Estimated by a model fitted to DFT

formula & method & work of separation [J/m²] \\
\hline
L12 ThRh3(100)/cubic CoAl(110) interface & ML-estimated r2SCAN+rVV10 & 4.51 \\
face-centered cubic Rh(110)/γ-Ni(100) interface & ML-estimated r2SCAN+rVV10 & 4.24 \\